Machine-learning estimates for materials that may not exist:

According to ML-r²SCAN, Ti5NbN6 in C2/m, No. 12 has a reflectivity at 550 nm of 82 %. According to ML-r²SCAN, LaSCu in Cmcm, No. 63 has a reflectivity at 550 nm of 32 %. According to ML-r²SCAN, LiBi3 in Pmmm, No. 47 has a reflectivity at 550 nm of 72 %. According to ML-r²SCAN, Ta6Ti4Ga3Fe9Si6Rh2 in I4/mmm has a reflectivity at 550 nm of 53 %. According to ML-r²SCAN, CaGdCu9Si in P4/nmm, No. 129 has a reflectivity at 550 nm of 60 %. At the ML-r²SCAN level, HfTi6Bi in I-4m2 shows a reflectivity at 550 nm of 54 %. At the ML-r²SCAN level, Y2Cu7Ti12 in P-3, No. 147 shows a reflectivity at 550 nm of 56 %. According to ML-r²SCAN, ZrRhPdIn in R3m, No. 160 has a reflectivity at 550 nm of 44 %. According to ML-r²SCAN, DyZnSn in P63/mmc, No. 194 has a reflectivity at 550 nm of 53 %. According to ML-r²SCAN, BaIrSnNi in P4/nmm has a reflectivity at 550 nm of 45 %. According to ML-r²SCAN, La3PdGa8 in Cm, No. 8 has a reflectivity at 550 nm of 61 %. At the ML-r²SCAN level, Zn6Rh5Ir in R-3, No. 148 shows a reflectivity at 550 nm of 52 %. At the ML-r²SCAN level, Zr3Sc6Pd18Pb2 in P63/mmc, No. 194 shows a reflectivity at 550 nm of 54 %. At the ML-r²SCAN level, Zr2Rh4ZnAl in Pnnm, No. 58 shows a reflectivity at 550 nm of 46 %. According to ML-r²SCAN, SmZrRh2 in P4/mmm, No. 123 has a reflectivity at 550 nm of 44 %. At the ML-r²SCAN level, Y2Au in I4/mmm, No. 139 shows a reflectivity at 550 nm of 50 %. At the ML-r²SCAN level, SrFe7 in Fm-3m, No. 225 shows a reflectivity at 550 nm of 55 %. At the ML-r²SCAN level, Co2IrGa3 in Pm-3m shows a reflectivity at 550 nm of 49 %. At the ML-r²SCAN level, In5GaBi in P4/mmm, No. 123 shows a reflectivity at 550 nm of 84 %. At the ML-r²SCAN level, Ti2Be3W2 in C2/m shows a reflectivity at 550 nm of 55 %. At the ML-r²SCAN level, Ca2Ni4AlSn3 in P-4m2, No. 115 shows a reflectivity at 550 nm of 54 %. According to ML-r²SCAN, ordered Sr0.5Ca0.5LaYAg3 in P3m1, No. 156 has a reflectivity at 550 nm of 48 %. At the ML-r²SCAN level, LaBaZnIn2 in I4mm shows a reflectivity at 550 nm of 54 %. At the ML-r²SCAN level, ordered HfTa0.75Nb0.25 in Pmm2, No. 25 shows a reflectivity at 550 nm of 49 %. According to ML-r²SCAN, Mg2RuZn10 in I4mm, No. 107 has a reflectivity at 550 nm of 63 %. At the ML-r²SCAN level, Sc4Ti4InBiN3 in I4/mmm, No. 139 shows a reflectivity at 550 nm of 45 %. At the ML-r²SCAN level, AuGe in P63/mmc, No. 194 shows a reflectivity at 550 nm of 76 %. At the ML-r²SCAN level, ZrAuPdIn in P-4m2, No. 115 shows a reflectivity at 550 nm of 42 %. According to ML-r²SCAN+rVV10, BaIn2Bi2 in Cmcm, No. 63 has a reflectivity at 550 nm of 60 %. At the ML-r²SCAN level, Ba2AgZn3Ti4 in P-4m2, No. 115 shows a reflectivity at 550 nm of 52 %. At the ML-r²SCAN level, SrAl4ZnFeAg2 in P63mc shows a reflectivity at 550 nm of 57 %. According to ML-r²SCAN, Co22Ni2Ru7Pt in P1, No. 1 has a reflectivity at 550 nm of 64 %.